Estimated by a model fitted to DFT

FeB(001) (Pnma) with a Co(110) (Fm-3m) overlayer
functional: estimated r²SCAN+rVV10
work per unit area to separate the interface into two free surfaces: 4.2 J m⁻²

Cmcm CaAg(001) on P-3m1 Ni2In3(0001)
functional: estimated r²SCAN+rVV10
work per unit area to separate the interface into two free surfaces: 2 J m⁻²

Cu₂ZnSnS₄(100) (I-4) with a NaAlF₄(010) (Cmcm) overlayer
functional: estimated r²SCAN+rVV10
work per unit area to separate the interface into two free surfaces: 0.2 J m⁻²

SrMg₂Sb₂(0001) (P-3m1) with a TaSi₂(0001) (P6₄22) overlayer
functional: estimated r²SCAN+rVV10
remark: this method failed a lab check: work of separation
work per unit area to separate the interface into two free surfaces: 1.8 J m⁻²

YMg(100) (Pm-3m) with a TiW(111) (Fd-3m) [bcc (111)] overlayer
functional: estimated r²SCAN+rVV10
work per unit area to separate the interface into two free surfaces: 3.3 J m⁻²

Sc₂Te₃(001) (Fddd) with a CaS(100) (Fm-3m) overlayer
functional: estimated r²SCAN+rVV10
work per unit area to separate the interface into two free surfaces: 0.5 J m⁻²

MoS₂(0001) (P6₃/mmc) with a Cu(110) (Fm-3m) overlayer
functional: estimated r²SCAN+rVV10
remark: this method failed a lab check: work of separation
work per unit area to separate the interface into two free surfaces: 1.2 J m⁻²

Ag₂ZnSiS₄(010) (Pc) with a Cu₂HgSiSe₄(010) (Pmn2₁) overlayer
functional: estimated r²SCAN+rVV10
work per unit area to separate the interface into two free surfaces: 0.7 J m⁻²

NbPd₃(101) (I4/mmm) with a V₅Si₃(101) (I4/mcm) overlayer
functional: estimated r²SCAN+rVV10
work per unit area to separate the interface into two free surfaces: 4.5 J m⁻²

Nb₂GaC(0001) (P6₃/mmc) with a La₂BiO₂(103) (I4/mmm) overlayer
functional: estimated r²SCAN+rVV10
work per unit area to separate the interface into two free surfaces: 2.3 J m⁻²

GeSe(100) (Pnma) with a Co(10-11) (P6₃/mmc) overlayer
functional: estimated r²SCAN+rVV10
remark: this method failed a lab check: work of separation
work per unit area to separate the interface into two free surfaces: 2.3 J m⁻²

Pnma ZrPtGe(100) on R-3m Ti5Al2C3(0001)
functional: estimated r²SCAN+rVV10
work per unit area to separate the interface into two free surfaces: 4.1 J m⁻²